Q: What does ML-DFT (r2SCAN) give for Co$_3$NiAs$_{12}$ (R$\bar{3}$)?
A: The bare Drude plasma energy is 1.8 eV.

Task: estimate the ML-DFT (r2SCAN) result for RbFe(SeO$_3$)$_2$ (Pnma).
Answer: predicted minimum direct band gap 1.9 eV

Task: estimate the ML-r²SCAN+rVV10 result for Zn$_5$GeS$_6$ (C2/m).
Answer: cohesive energy of the solid 3.3 eV per atom

Task: estimate the ML-r²SCAN+SOC result for Zn$_2$PdTiO$_6$ (P2$_1$/c).
Answer: spin-splitting coefficient α$_{CB}$ 0.000 eV Å